N3NiZr2 in P2_1/m, monoclinic by ML-r2SCAN → bulk modulus B_0 203 GPa